ML estimates for known or invented materials (not calculations)

With ML-r²SCAN, we obtain for monoclinic SmRbP₂S₆ in P2₁ a max. piezo charge constant d (shear mode) of 8 pC/N.

With ML-r2SCAN+rVV10 and r2SCAN, we obtain for rhombohedral Hg₉Mg₃Y₈Se₂₄ in R3 a max. piezo charge constant d (shear mode) of 13 pC/N.

With ML-r2SCAN+rVV10 and r2SCAN, we obtain for rhombohedral Ga₈Sm₆Se₃S₁₅ in R3 a max. piezo charge constant d (shear mode) of 10 pC/N.

With ML-r2SCAN+U and HSE06, we obtain for triclinic Al₉CrO₁₈Ga₂ in P1 a max. piezo charge constant d (shear mode) of 0.9 pC/N.

Calculations on ScAlAs2 in Pmc21 with ML-r²SCAN yield a max. piezo charge constant d (shear mode) of 20 pC/N.

Calculations on rhombohedral AlNaP₂Se₆ in R3 with ML-r2SCAN+rVV10 and r2SCAN yield a max. piezo charge constant d (shear mode) of 7 pC/N.

Calculations on orthorhombic KGeON in Pca2₁ with ML-r²SCAN yield a max. piezo charge constant d (shear mode) of 3.0 pC/N.

Calculations on orthorhombic Ca₃P₄ in Fdd2 with ML-r2SCAN+rVV10 and r2SCAN yield a max. piezo charge constant d (shear mode) of 4 pC/N.